monoclinic ScTiPt2 (#5)
functional: ML-r2SCAN
plasma frequency: 2.48 eV